Machine-learning estimates, not calculations

According to ML-estimated r2SCAN, the C–vacancy pair moving on the N sublattice in hexagonal Si3N4 (space group P63/m, #176) (β-phase, charge state 0) has a migration barrier of 5 eV.
At the ML-estimated HSE06 level, the Y–Zn complex (Y_{Zn}–Zn_{O}) in ZnO shows a binding energy of the complex (isolated defects minus complex) for Y_{Zn}^{•} + Zn_{O}^{•} -> (Y_{Zn}–Zn_{O})^{••} of -0.12 eV.
At the surrogate HSE06 level, the Fe–Si complex (Fe_{In}–Si_{In}) in InP shows a binding energy of the complex (isolated defects minus complex) for neutral pair from neutral constituents of 0.92 eV.
At the ML-estimated HSE06 level, the B–Hf complex (B_{In}–Hf_{In}) in c-In2O3 shows a binding energy of the complex (isolated defects minus complex) for Fermi level at the host's own trapped hole's level of -0.04 eV.